PbZr0.5Ti0.5O3–SrTiO3 heterointerface grown on KTa0.25Nb0.75O3(001)
functional: an ML model of a dielectric-dependent hybrid + SOC
remark: this method failed a lab check
valence-band edge of the first layer above that of the second layer: 0.67 eV

Sr2NiPtIn4 [Amm2]
functional: ML-r2SCAN
heat of formation: -0.60 eV per atom

glassy zinc gallium hafnium oxide (Zn0.48Ga0.4Hf0.12O1.32)
functional: ML-r2SCAN+rVV10
remark: a learned potential made the glass
Young's modulus E: 104 GPa

Sc3Ni2Al4 intermetallic [Cmcm, No. 63]
functional: ML-r2SCAN
bare plasma frequency ω_pl: 2.90 eV

monolayer PtTe2 on Pt3Sn(111)
functional: ML-r2SCAN+rVV10
W_ad (unrelaxed): 1.41 J/m2

calcium bismuth oxide CaBi2O4 [C2/m, No. 12]
functional: ML-G0W0 with spin-orbit coupling
estimated E_gap: 3.31 eV

glassy Cu-N (14 at.% N, balance Cu)
functional: ML-r2SCAN
remark: a learned potential made the glass; the modulus is about 15% above a fully relaxed glass's
Young's modulus E: 75 GPa

TmRu intermetallic [Pm-3m, No. 221]
functional: ML-r2SCAN
modulus of elasticity in shear: 56 GPa

yttrium zirconium silicide Y5ZrSi4 [P-6m2, No. 187], neutral V_Si center, Si-rich
functional: ML-r2SCAN
energy of formation: 2.62 eV

lanthanum gallium oxide LaGa3O6 [Pbcn, No. 60], C_O center
functional: ML-DD-RSH-CAM
remark: further charges may be stable
(0/−) level relative to the valence band maximum: 4.08 eV

V(110)/single-layer SnO contact
functional: ML-r2SCAN+rVV10
W_ad (unrelaxed): 1.79 J/m2

glassy La19.4Si18.2Y2O44.1N16.3
functional: ML-r2SCAN
remark: a learned potential made the glass
per-atom formation energy: -2.85 eV per atom

Zn(0001) bonded to Li2CO3(001)
functional: ML-r2SCAN+rVV10 with HSE06 band edges
φ_Bn: 3.57 eV

MoPd3 intermetallic [P63/mmc, No. 194], neutral V_Pd center, Pd-rich
functional: ML-r2SCAN
energy of formation: 1.66 eV

amorphous Si93Ba7 oxide
functional: ML-r2SCAN+rVV10
remark: a learned potential made the glass
Young's modulus E: 63 GPa

cubic CdS(110)/cubic MnSe(100) stack
functional: ML-r2SCAN+rVV10 with HSE06 band edges
valence-band edge of the film above that of the substrate: -1.28 eV

trigonal MgBe2N2(10-11) deposited on tetragonal ThOTe(001)
functional: ML-r2SCAN+rVV10
remark: this method failed a lab check
work of separation W_sep: 0.33 J/m2

GeCl2 [P-3m1], (0001) surface
functional: ML-r2SCAN+rVV10
IP: 6.75 eV

cubic Li2Se(111) with an orthorhombic CaAg(010) overlayer
functional: ML-r2SCAN+rVV10 with HSE06 band edges
remark: this method failed a lab check
φ_Bn: 0.60 eV

In3F8 [P21/c]
functional: ML-r2SCAN+rVV10
effective mass of holes: 4.9 m₀

Ir2Cu2Zn3 intermetallic [P-1, No. 2]
functional: ML-r2SCAN
estimated E_gap: 0.00 eV

Pu5Tc3 intermetallic [P63/mcm, No. 193], (10-11)-oriented surface
functional: ML-PBEsol
E_vac − E_F: 3.16 eV

β-Ga2O3/β-AlGaO3 on β-Al1.5Ga0.5O3(010)
functional: an ML model of a dielectric-dependent hybrid + SOC
remark: this method failed a lab check
conduction-band edge of the second layer above that of the first layer: 1.19 eV

Cu2GeO4 [I41/amd]
functional: ML-r2SCAN
bulk modulus K: 109 GPa